Estimates, from a fitted model

For each compound: ML-estimated formation enthalpy [eV/at.]; ML-estimated point of fusion [kelvin]
CsO3 = -0.68, 573
VZn2 = -0.10, 1353
Ce1 Ge1 O4 = -2.84, 1779
As0.1P0.9 = -0.04, 861
Al$_{1.9}$Ga$_{0.1}$O$_3$ = -3.42, 2058
Ba1 Mn1 O6 Sc2 = -3.19, 2025
F3 Nb5 = -1.41, 1673
GeZn2S4 (I-42m) = -0.79, 1314
KS2 = -0.80, 628
Gd2 Li2 O7 Te1 = -2.71, 1733
Mg17 Sn12 = -0.22, 885
S2 Sb1 = -0.25, 813
La4 Ni1 O10 Se1 = -2.86, 1923
C10 Li1 = -0.02, 1823
In1 Rb1 Te2 = -0.81, 1044
Na3Al4GeCl3O20 = -1.58, 862
CaFeSiO4F = -2.93, 1520
Ag3 Pb2 = 0.05, 677
Ti2 W5 = -0.06, 2766
Ba2 Hg1 N2 = -0.51, 1201
Ge2 Rh5 Sc3 = -0.97, 1896
Cu1 W1 = 0.17, 1829
I3 N1 (R$\bar{3}$) = 0.35, 305
perovskite ScO$_3$Rh = -2.42, 1945
Ca4N = -0.54, 1114
Al3 S4 = -1.28, 1303
Cs3 I6 Pr1 = -1.75, 950
Bi6 Cd1 Te10 = -0.22, 865
Ag1 Cs1 S1 (Pnma) = -0.83, 916
Ce1 I1 Te1 = -1.73, 1490
Cl2 Ge2 O1 = -1.07, 517
KYb$_{0.6}$B$_{0.4}$Se$_2$ = -1.39, 1161